A fitted model's guesses for materials that may not exist (not calculations):

Calculations on InGaAg₂S₂O₂ (C222, #21) with ML-r2SCAN+rVV10 and r2SCAN yield an intensity of the strongest IR band of 860 km/mol.
Calculations on LuBiV₂O₈ (I4̄m2, #119) with ML-r2SCAN meta-GGA yield an intensity of the strongest IR band of 5615 km/mol.